Task: estimate the ML-r2SCAN+rVV10 with HSE06 band edges result for the cubic ScPt(110)/orthorhombic GeS(100) interface, coincidence cell 2 (remark: this method failed a lab check).
Answer: electron barrier height 0.65 eV

Q: What does ML-r2SCAN+rVV10 with HSE06 band edges give for the cubic ThP(100)/orthorhombic BeO₂H₂(001) interface (remark: this method failed a lab check)?
A: The electron barrier height is 1.35 eV.

Q: What does ML-r2SCAN+rVV10 with HSE06 band edges give for the cubic Ta₃Al₂C(100)/cubic BeS(110) interface (remark: this method failed a lab check)?
A: The electron barrier height is 1.53 eV.

Q: What does ML-r2SCAN+rVV10 with HSE06 band edges give for Pa-3 PdAs2(100) on I41/amd TaBO4(110) (remark: this method failed a lab check)?
A: The electron barrier height is 1.22 eV.

Task: estimate the ML-r2SCAN+rVV10 with HSE06 band edges result for R32 Ni3S2(10-11) on Fd-3m Si(100) (remark: this method failed a lab check).
Answer: electron barrier height 0.62 eV

Task: estimate the ML-r2SCAN+rVV10 with HSE06 band edges result for the cubic Pd(100)/rhombohedral AgInO₂(112̄0) interface, coincidence cell 2 (remark: this method failed a lab check).
Answer: electron barrier height 0.31 eV

Q: What does ML-r2SCAN+rVV10 with HSE06 band edges give for the cubic LuIr₂(111)/hexagonal BeO(101̄0) interface, coincidence cell 3 (remark: this method failed a lab check)?
A: The electron barrier height is 4.77 eV.

Task: estimate the ML-r2SCAN+rVV10 with HSE06 band edges result for the tetragonal NbPd₃(001)/cubic InP(100) interface, coincidence cell 3 (remark: this method failed a lab check).
Answer: electron barrier height 0.66 eV

Task: estimate the ML-r2SCAN+rVV10 with HSE06 band edges result for the cubic Ir₃Ge₇(110)/monoclinic Y₂SiO₅(101̄) interface (remark: this method failed a lab check).
Answer: electron barrier height 2.51 eV

Task: estimate the ML-r2SCAN+rVV10 with HSE06 band edges result for the cubic ZrC(100)/tetragonal ZrO₂(101) interface, coincidence cell 3 (remark: this method failed a lab check).
Answer: electron barrier height 2.14 eV

Task: estimate the ML-r2SCAN+rVV10 with HSE06 band edges result for Pnnm NiSb2(101) on P-4m2 InGaAs2(100) [zincblende (110)] (remark: this method failed a lab check).
Answer: electron barrier height 0.16 eV

Q: What does ML-r2SCAN+rVV10 with HSE06 band edges give for the cubic Ir₃Ge₇(100)/cubic Y₃Al₅O₁₂(110) interface (remark: this method failed a lab check)?
A: The electron barrier height is 2.44 eV.

Q: What does ML-r2SCAN+rVV10 with HSE06 band edges give for the hexagonal TaS₂(0001)/monoclinic La₂SiO₅(101̄) interface (remark: this method failed a lab check)?
A: The electron barrier height is 4.84 eV.

Task: estimate the ML-r2SCAN+rVV10 with HSE06 band edges result for Pm-3m Pd3Sn(100) on Pm-3m Ca3BiN(110) (remark: this method failed a lab check).
Answer: electron barrier height 0.94 eV

Task: estimate the ML-r2SCAN+rVV10 with HSE06 band edges result for the hexagonal Ru₇B₃(0001)/trigonal La₂O₂Se(0001) interface (remark: this method failed a lab check).
Answer: electron barrier height 1.57 eV

Task: estimate the ML-r2SCAN+rVV10 with HSE06 band edges result for the hexagonal Er(101̄1)/hexagonal GaS(0001) interface (remark: this method failed a lab check; 4f levels left out).
Answer: electron barrier height 1.29 eV

Q: What does ML-r2SCAN+rVV10 with HSE06 band edges give for the orthorhombic NiGe(101)/orthorhombic Sb₂S₃(100) interface (remark: this method failed a lab check)?
A: The electron barrier height is 0.66 eV.

Q: What does ML-r2SCAN+rVV10 with HSE06 band edges give for the orthorhombic YSi(001)/cubic SrTiO₃(100) interface (remark: this method failed a lab check)?
A: The electron barrier height is 0.15 eV.

Q: What does ML-r2SCAN+rVV10 with HSE06 band edges give for the orthorhombic FeAl₃Si₂(001)/orthorhombic PtO₂(110) interface (remark: this method failed a lab check)?
A: The electron barrier height is 0.88 eV.

Q: What does ML-r2SCAN+rVV10 with HSE06 band edges give for Pm-3m RuAl(111) on R-3m B6O(10-11) (remark: this method failed a lab check)?
A: The electron barrier height is 1.29 eV.

Q: What does ML-r2SCAN+rVV10 with HSE06 band edges give for the cubic CoSi(111)/orthorhombic LaOS(201) interface (remark: this method failed a lab check)?
A: The electron barrier height is 1.54 eV.

Task: estimate the ML-r2SCAN+rVV10 with HSE06 band edges result for the cubic ScAl₃(100)/tetragonal Ga₂Te₅(121) interface (remark: this method failed a lab check).
Answer: electron barrier height 0.60 eV

Q: What does ML-r2SCAN+rVV10 with HSE06 band edges give for the tetragonal TaAs(001)/rhombohedral Th₃N₄(0001) interface (remark: this method failed a lab check)?
A: The electron barrier height is 0.55 eV.

Q: What does ML-r2SCAN+rVV10 with HSE06 band edges give for the cubic V₃Sb(110)/trigonal Nd₂O₂Se(0001) interface (remark: this method failed a lab check; 4f levels left out)?
A: The electron barrier height is 0.70 eV.

Q: What does ML-r2SCAN+rVV10 with HSE06 band edges give for the cubic Pd₃Sn(100)/cubic CdS(100) interface (remark: this method failed a lab check)?
A: The electron barrier height is 0.64 eV.

Q: What does ML-r2SCAN+rVV10 with HSE06 band edges give for the hexagonal Ru(101̄0)/hexagonal MgTe(101̄0) interface (remark: this method failed a lab check)?
A: The electron barrier height is 1.62 eV.

Task: estimate the ML-r2SCAN+rVV10 with HSE06 band edges result for the hexagonal C(0001)/orthorhombic AgCu₂PS₄(110) interface (remark: this method failed a lab check).
Answer: electron barrier height 1.34 eV

Task: estimate the ML-r2SCAN+rVV10 with HSE06 band edges result for the tetragonal PaAs₂(001)/cubic Ag₂O(110) interface (remark: this method failed a lab check).
Answer: electron barrier height 0.14 eV

Q: What does ML-r2SCAN+rVV10 with HSE06 band edges give for Pnma PtSi(011) on R-3m MgB9N(0001) (remark: this method failed a lab check)?
A: The electron barrier height is 1.16 eV.

Q: What does ML-r2SCAN+rVV10 with HSE06 band edges give for I4/mmm TaNi2(001) on I4/mmm BaO2(001) (remark: this method failed a lab check)?
A: The electron barrier height is 2.85 eV.

Q: What does ML-r2SCAN+rVV10 with HSE06 band edges give for the cubic LaSb(100)/trigonal BaSb₂O₆(101̄1) interface (remark: this method failed a lab check)?
A: The electron barrier height is 0.66 eV.

Task: estimate the ML-r2SCAN+rVV10 with HSE06 band edges result for P-3m1 Sb2Te(0001) on Fm-3m LiBr(100) (remark: this method failed a lab check).
Answer: electron barrier height 3.44 eV